Estimates, from a fitted model

ML-estimated bulk modulus [GPa]
H1.9OsTi0.92Zr0.08: 200
K3RbI4: 12
Fe2S4Sb: 39
BaSi2NiO6: 80
HgSe2: 47
BaCo2C2O8: 64
CrSF: 42
ZrSnO3: 27
Re7Al3: 280
PrDyZn: 45
Mg0.74Fe0.26O: 160
In13Ag5S22: 64
Ba0.42Ni4Sb8.84Sn3.16: 78
Zn0.56Cd0.44WO4: 140
Mg3Ce3As5Te2: 58
RbBaF3: 38
MoSn2: 120
Zn0.7Be0.3Te: 54
Nb4O3: 240
Rb2Be3CdF10: 33
Sr2As: 39
TiSBr (Pmmn): 23
Ca5Ni3Sn2As3F15: 61
Fe(AlS2)2: 59